Estimates, from a fitted model

Columns: ML-estimated band gap [eV]; ML-estimated bulk modulus [GPa]
Li0.3Na0.7InSe2 (lithium sodium indium selenide): 2.52, 36.0
Si0.06Mo0.94Se2: 1.48, 45.5
SrFe2O3 (strontium iron oxide) (Pnma, No. 62): 1.39, 103
CuAlS0.63Se1.37: 2.88, 83
Mn0.94Zn0.06Sb2Se4: 0.62, 28.8
Ba2NdTaO6 (barium neodymium tantalum oxide): 4.36, 139
Ga3B12Se2S3: 2.62, 103
Cs2AgBiH6 (cesium silver bismuth hydride): 1.62, 15.5
Ca2SrSO6: 5.98, 86
ZnAl1.59Ga0.41O4: 6.01, 205
TeSbF: 1.31, 27.0
Mo0.95Cr0.05O3 (molybdenum chromium oxide): 2.76, 47.6
NaPr(MoO4)2 (P-1, No. 2): 3.72, 72
Sr3Bi1.04Sb0.02N0.97O0.05: 0.87, 50
Cu2CdSiTe4: 1.43, 53
Zn2NBr0.4Cl0.6: 3.16, 73